Zr17Ta8N24 (zirconium tantalum nitride) (C2/m, No. 12) was studied in ML-PBEsol, where its modulus of rigidity (G) equals 157 GPa.
KBa3RuO6 (potassium barium ruthenium oxide) (Pmm2, No. 25) was studied in ML-r2SCAN, where its modulus of rigidity (G) equals 38 GPa.
Within ML-r2SCAN, intermetallic CrRu4Ga2Al (P4/mmm, No. 123) is found to have a modulus of rigidity (G) of 114 GPa.
Within ML-r2SCAN+U, PbCr2O5 (lead chromium oxide) (Pmmn, No. 59) is found to have a modulus of rigidity (G) of 39 GPa.
B9Ca2Fe12Si2 (Immm, No. 71) was studied in ML-r2SCAN, where its modulus of rigidity (G) equals 110 GPa.
Within ML-r2SCAN, CsAuSnS4 (P1) is found to have a modulus of rigidity (G) of 6 GPa.
intermetallic Ra3Pt2 (P6_3/mmc, No. 194) was studied in ML-r2SCAN, where its modulus of rigidity (G) equals 10 GPa.
CoHPO3·H2O (Pmn2_1, No. 31) was studied in ML-r2SCAN+U+rVV10, where its modulus of rigidity (G) equals 23 GPa.